Estimates, from a fitted model

# ML-estimated band gap energy [electron-volts]; ML-estimated volume modulus [GPa]; ML-estimated enthalpy of formation ΔH_f [eV/atom]
KClO7H6 is 7.56 19.9 -0.85
GdAlS0.15O2.85 is 6.26 192 -3.65
La0.96Fe0.8Ni0.2O3 is 2.02 164 -2.80
GaMg2AgTe4 is 1.90 40.3 -0.66
Co0.9Zn0.1S2 is 0.74 114 -0.52
AgVRb2F6 is 3.06 51 -2.81
Zn0.6Cd0.4AlSbSe is 1.72 58 -0.54
Al0.3In0.7N is 2.01 153 -0.53
AgGa0.4In0.6Te2 is 1.11 37.5 -0.30
Sr2BaB2O6 (#12) is 5.80 72 -3.14
CaTb2Si3O10 is 6.83 130 -3.52
SmY0.06Bi0.94Sb2O8 is 3.27 133 -2.13
TaRbSe2O7 is 4.50 29.9 -1.83
TiSiO3 is 1.69 134 -2.99
Zn4K10Ge4Se17 is 2.39 21.3 -1.01
SmCsTe2 is 2.24 27.7 -1.62
Ag1.222Y0.2594La4.9276Se7.591 is 1.86 62 -2.01
Sb3PSe6 is 1.33 28.7 -0.20
Mn8CuN6 (#157) is 1.38 136 -0.43
NaCu0.95Ni0.05F3 is 3.44 51 -2.33
Cs1.94Ag0.06TlBiF6 is 3.56 30.3 -2.47
Ba3Si2Bi6O16 is 3.11 62 -2.15
TlScV2O7 is 2.56 58 -2.54
HgIn3.3Ga0.7As4Se is 0.36 59 -0.30